Machine-learning estimates

ML-DFT-r2SCAN run on NdMg2SbO6 [R-3], (01-12) surface (remark: 4f levels left out) finished: E_vac − E_VBM = 5.54 eV
ML-r2SCAN with HSE06 band edges run on ScNi2Ga on InGaAs2(001) (remark: this method failed a lab check) finished: Schottky barrier Φ_n = -0.34 eV
ML-DFT-r2SCAN run on orthorhombic LiTi₂N₃ [Cmcm], neutral vacancy on the N sublattice (V_N), N-rich limit finished: defect formation enthalpy ΔH_f = 2.10 eV
ML-DFT-r2SCAN run on cubic Mn [P4₁32], Al at infinite dilution finished: heat of solution with respect to the pure elemental solute = -0.66 eV
ML-DFT-r2SCAN run on orthorhombic Cu₃PSe₂S₂ [Pmn2₁], (110) facet finished: E_vac − E_VBM = 4.90 eV
ML-DFT-r2SCAN run on triclinic BeW₆O₁₂ [P1], (100) facet finished: E_vac − E_VBM = 5.05 eV
ML-r2SCAN+rVV10 run on GaSiSe₃ (2L) (remark: this method failed a lab check) finished: work of separation W_sep = 0.256 J/m²
ML-DFT-r2SCAN run on amorphous S81Sc19 oxynitride with 17% N (remark: a learned potential made the glass) finished: ΔE_form = -2.11 eV/atom
ML-r2SCAN+rVV10 run on monoclinic CaPaBr₆ [C2/m] finished: formation energy from the elements = -1.92 eV/atom
ML-r2SCAN+rVV10, quasi-harmonic to first order run on tetragonal Ba₁₀Bi₄Se₃ [I4/mmm] finished: mean linear thermal expansion coefficient at room temperature from r2SCAN = 16.6 10⁻⁶/K
ML-r2SCAN+rVV10 run on orthorhombic GaSiAs₂ [Ama2] finished: shear modulus of elasticity = 31.9 GPa
ML-G0W0 with spin-orbit coupling run on rhombohedral RbTlO₂ [R-3m] finished: predicted band gap = 2.16 eV
ML-r2SCAN+rVV10 with HSE06 band edges run on SrSnO₃(001)/monoclinic Al₂O₃(100) junction finished: valence-band edge of SrSnO₃ above that of Al₂O₃ = -0.53 eV
ML-r2SCAN+rVV10 run on monolayer HfS2 on RuAl(110) finished: unrelaxed separation energy per unit area = 1.61 J/m²
ML-DFT-r2SCAN run on non-crystalline silicon tantalum aluminum oxide (Ta/(Si+Ta+Al) = 0.32, Al/(Si+Ta+Al) = 0.25) (remark: a learned potential made the glass) finished: ΔE_form = -2.96 eV/atom
ML-DFT-r2SCAN run on K2Zr2PaTl5F20 [Amm2] finished: m_h = 3.4 m0
ML-DFT-r2SCAN run on hexagonal AlNb₄N₃ [P6₃/mmc], (Al_Nb + Nb_Al) defect complex, charge: 0 finished: energy cost of swapping two nearby atoms = 2.41 eV
ML-r2SCAN+rVV10, quasi-harmonic to first order run on monoclinic GeSiB₅ [C2/m] finished: mean linear thermal expansion coefficient at room temperature from r2SCAN = 3.3 10⁻⁶/K
ML-DFT-r2SCAN run on full-Heusler Ni₂ZrSn finished: α_V/3 at room temperature = 13.6 10⁻⁶/K
ML-r2SCANh run on cubic BaLaMgTaO₆ [F-43m] finished: ion-clamped dielectric constant = 4.19
ML-DFT-r2SCAN run on triclinic Nd₄Ge₃H₁₂C₉O₂₄ [P1], (C_H + H_C) defect complex, charge: 0 finished: energy cost of swapping two nearby atoms = 1.15 eV
ML-r2SCAN+U and HSE06 run on rhombohedral FeHf(SO₄)₃ [R3c] finished: ion-clamped dielectric constant = 2.57
ML-DFT-r2SCAN run on hexagonal GaTi₃N₂ [P6₃/mmc], (10-10) facet finished: work function φ = 3.53 eV
ML-DFT-r2SCAN run on monoclinic KPuO₄ [C2/c] finished: predicted band gap = 1.77 eV